Neural-network predictions for possibly hypothetical materials (not first-principles results).

With ML-r2SCAN+rVV10, we obtain for a Pd₃Sn (111) [Pm-3m]/W (110) [Im-3m] stack, fit 3 (remark: this method failed a lab check) a work of separation of 4.12 J/m².

Calculations on a La₂Hf₂O₇ (110) [Fd-3m]/Cu (111) [Fm-3m] stack, fit 3 with ML-r2SCAN+rVV10 (remark: this method failed a lab check) yield a work of separation of 0.91 J/m².

Calculations on P42/nmc ZrO2(100) on F-43m BeTe(110) with ML-r2SCAN+rVV10 (remark: this method failed a lab check) yield a work of separation of 1.30 J/m².

With ML-r2SCAN+rVV10, we obtain for a NiAl (110) [Pm-3m]/PbTe (100) [Fm-3m] stack (remark: this method failed a lab check) a work of separation of 0.97 J/m².

With ML-r2SCAN+rVV10, we obtain for a ZrAl₃ (001) [I4/mmm]/Fe (100) [Im-3m] stack, fit 4 (remark: this method failed a lab check) a work of separation of 3.71 J/m².

With ML-r2SCAN+rVV10, we obtain for an YPt₃ (110) [Pm-3m]/TaP (101) [I4₁md] stack (remark: this method failed a lab check) a work of separation of 4.04 J/m².

Calculations on a Ba₂ZnN₂ (110) [I4/mmm]/TlI (010) [Cmcm] stack with ML-r2SCAN+rVV10 (remark: this method failed a lab check) yield a work of separation of 0.61 J/m².

With ML-r2SCAN+rVV10, we obtain for a NaF (100) [Fm-3m]/Cu₂ZnGeS₄ (001) [I-42m] stack (remark: this method failed a lab check) a work of separation of 0.39 J/m².